- AgCuPbBr6 in P-31c: ML-r²SCAN reflectance (450 nm) 13 %
- Ca-La-In compound Ca₂LaIn₆ in #65: ML-r²SCAN reflectance (450 nm) 58 %
- Sc-Ti-Co-Pd compound Sc₄Ti₇CoPd₈ in #1: ML-r²SCAN reflectance (450 nm) 45 %
- Ca-Ba-Pd-Sn compound CaBa₂Pd₄Sn in #166: ML-r²SCAN reflectance (450 nm) 41 %
- nickel rhodium copper antimonide NiRhCuSb in #216: ML-r²SCAN reflectance (450 nm) 41 %
- YHfGaSeO in #166: ML-r2SCAN+rVV10 reflectance (450 nm) 42 %
- Ga2IrAg in Fm-3m: ML-r²SCAN reflectance (450 nm) 48 %
- Al-Ir-Cu-Sn compound AlIrCuSn in #216: ML-r²SCAN reflectance (450 nm) 50 %
- Cu-Ti-Pt compound Cu₂TiPt₃ in #65: ML-r²SCAN reflectance (450 nm) 59 %
- Ni-Os-Au compound Ni₂OsAu in #139: ML-r²SCAN reflectance (450 nm) 67 %
- La3Mg2Si in Pmma: ML-r²SCAN reflectance (450 nm) 56 %
- La2Nd2Co9Ir3 in P-6m2: ML-r²SCAN reflectance (450 nm) 56 %